Note: every value here is a machine-learned estimate of the named method's result; none was calculated or measured. Some random noise has been added.

Result for a nearest-neighbor F_{Ge}–Ti_{Ge} pair in α-germanium, ML-predicted HSE06 level, E_bind for neutral defects (positive = bound): about 2.7 eV.
For the pair binding energy for neutral pair from neutral constituents (isolated defects minus complex) of Ta on Si's site next to interstitial Zn in diamond cubic Si (Fd-3m), ML-predicted HSE06 yields 1.44 eV.
Modelling a Pd atom occupying a Ge lattice site paired with a Ge-site vacancy in zinc-blende GeSi (alloy with ordered site occupancy) with ML-predicted HSE06, one finds that the binding energy for neutral pair from neutral constituents (energy cost of separating the pair) is about 1.6 eV.
The short answer is that the ML-predicted r2SCAN+rVV10 relaxed separation energy per unit area for a layer of K(110) on a substrate of C-terminated ζ-Fe2N-structured W$_{2}$C(110) with 14.2 atoms of H per square nanometre sandwiched between them (remark: this method has passed no lab check, and failed one on pairs that react) is 1.67 J m⁻².
As for substitutional W neighboring Fe in an interstitial position in diamond cubic elemental silicon, the pair binding energy (positive means attraction) for neutral defects with ML-predicted HSE06 comes out at 1.9 eV.
At the ML-predicted r²SCAN level, the relaxed work of separation for Cr(110) deposited over 2.3e14 atoms/cm² of Zr on rock salt-structured ZrN(110) (remark: not checked against measurements) is about 2.8 J m⁻².
As for the Co(0001)/A-type sesquioxide-structured La$_{2}$O$_{3}$(0001) interface after the addition of an amount of C equivalent to 0.21 ML (remark: this method failed a lab check: a work of adhesion's change between two substrates), the work of separation (relaxed separated slabs minus the joined interface, per unit area, with the impurity on its preferred side) with ML-predicted r2SCAN+rVV10 comes out at 1.1 J m⁻².
In the case of a single Sn atom replacing Si at the interface of Sr on Si(110) (remark: an idealized interface), the interface segregation energy (referenced to the dopant inside the semiconductor, negative if the best interface site attracts it) from ML-predicted r²SCAN is -1.34 eV.
